These calculated values have been blurred a little, so none is exact.

Turning to migration of the K interstitial in diamond-cubic C (+1 charge state), the approximate hybrid DFT (HSE06) three-dimensional migration energy amounts to about 2.75 eV.
For migration of the Zn interstitial in rutile GeO2 (+2 charge state), the ΔEm ([0 0 1] direction) at the approximate DFT (r2SCAN) level of theory is 0.2 eV.
Checked the approximate DFT (r2SCAN) three-dimensional migration energy for migration of the Ge interstitial in TeZn (+2 charge state) and got 1.95 eV.
In approximate DFT (r2SCAN), the ΔEm ([0 0 1] direction) associated with migration of the Ta interstitial in β-Ga2O3 (+3 charge state) (remark: In r2SCAN a form with the displaced host atom further from the guest, or the host further rearranged, lies up to 0.5 eV below the lowest compact form) is about 1.08 eV.
Approximate DFT (r2SCAN) three-dimensional migration energy for vacancy-mediated Cl diffusion on the O sublattice in zircon-type O4SiZr (+1 charge state) (remark: At the highest saddle the closed shell isn't the lowest electronic state): 4.6 eV.
